# Estimates from a network trained on simulations for known or invented materials (not simulated directly)

formula, theory, remark, result
indium arsenide/In0.25Al0.75P0.5Sb0.5 heterojunction (substrate: InP(110)), ML-HSE06 with spin–orbit coupling, this method failed a lab check, barrier height for holes going from InAs to In0.25Al0.75P0.5Sb0.5 0.21 eV
GaAs1−xSbx (x = 0.625)/AlxGa1−xAs (x = 0.9375) heterojunction (substrate: AlAs0.6875P0.3125(110)), ML-HSE06 with spin–orbit coupling, this method failed a lab check, barrier height for holes going from GaAs0.375Sb0.625 to Al0.9375Ga0.0625As 1.42 eV
magnesium telluride/CdxMg1−xTe (x = 0.75) heterojunction (substrate: CdSe0.0625Te0.9375(110)), ML-HSE06 with spin–orbit coupling, this method failed a lab check, barrier height for holes going from MgTe to Cd0.75Mg0.25Te -0.54 eV
Al0.5625Ga0.4375As/In0.125Al0.875P on GaAs(001), ML-HSE06 with spin–orbit coupling, this method failed a lab check, barrier height for holes going from Al0.5625Ga0.4375As to In0.125Al0.875P 0.55 eV
In0.375Ga0.625As0.3125Sb0.6875/Zn0.5625Mg0.4375S0.4375Te0.5625 on GaSb(001), ML-HSE06 with spin–orbit coupling, this method failed a lab check, barrier height for holes going from In0.375Ga0.625As0.3125Sb0.6875 to Zn0.5625Mg0.4375S0.4375Te0.5625 1.09 eV
InxAl1−xSb (x = 0.25)/indium arsenide heterojunction (substrate: GaSb(110)), ML-HSE06 with spin–orbit coupling, this method failed a lab check, barrier height for holes going from In0.25Al0.75Sb to InAs 0.45 eV
Al0.6875Ga0.3125As0.6875P0.3125/Hg0.6875Zn0.3125S0.875Te0.125 heterojunction (substrate: AlAs0.1875P0.8125(110)), ML-HSE06 with spin–orbit coupling, this method failed a lab check, barrier height for holes going from Al0.6875Ga0.3125As0.6875P0.3125 to Hg0.6875Zn0.3125S0.875Te0.125 -0.01 eV
GaAs1−xSbx (x = 0.6875)/Al0.8125Ga0.1875As0.0625Sb0.9375 heterojunction (substrate: In0.375Al0.625As(001)), ML-HSE06 with spin–orbit coupling, this method failed a lab check, barrier height for holes going from GaAs0.3125Sb0.6875 to Al0.8125Ga0.1875As0.0625Sb0.9375 0.14 eV
ZnxCd1−xSe (x = 0.375)/Hg0.1875Cd0.5Mg0.3125S heterojunction (substrate: GaAs(110)), ML-HSE06 with spin–orbit coupling, this method failed a lab check, barrier height for holes going from Zn0.375Cd0.625Se to Hg0.1875Cd0.5Mg0.3125S 0.79 eV
silicon/ZnxCd1−xS (x = 0.3125) heterojunction (substrate: Si(001)), ML-HSE06 with spin–orbit coupling, this method failed a lab check, barrier height for holes going from Si to Zn0.3125Cd0.6875S 1.04 eV
InxGa1−xP (x = 0.5)/AlxGa1−xAs (x = 0.875) heterojunction (substrate: GaAs(001)), ML-HSE06 with spin–orbit coupling, this method failed a lab check, barrier height for holes going from In0.5Ga0.5P to Al0.875Ga0.125As 0.01 eV
In0.1875Ga0.8125Sb/InAs0.8125P0.1875 on GaSb(001), ML-HSE06 with spin–orbit coupling, this method failed a lab check, barrier height for holes going from In0.1875Ga0.8125Sb to InAs0.8125P0.1875 0.68 eV
GaAs0.375Sb0.625/In0.6875Ga0.3125As0.6875P0.3125 on GaAs0.375Sb0.625(110), ML-HSE06 with spin–orbit coupling, this method failed a lab check, barrier height for holes going from GaAs0.375Sb0.625 to In0.6875Ga0.3125As0.6875P0.3125 0.55 eV
In0.75Ga0.25As0.1875P0.8125/GaP on GaAs(110), ML-HSE06 with spin–orbit coupling, this method failed a lab check, barrier height for holes going from In0.75Ga0.25As0.1875P0.8125 to GaP 0.16 eV
InAs0.1875P0.4375Sb0.375/Al0.3125Ga0.6875Sb on GaSb(001), ML-HSE06 with spin–orbit coupling, this method failed a lab check, barrier height for holes going from InAs0.1875P0.4375Sb0.375 to Al0.3125Ga0.6875Sb -0.22 eV
Zn0.0625Cd0.9375Te/Zn0.25Mg0.75Te on CdTe(001), ML-HSE06 with spin–orbit coupling, this method failed a lab check, barrier height for holes going from Zn0.0625Cd0.9375Te to Zn0.25Mg0.75Te 0.44 eV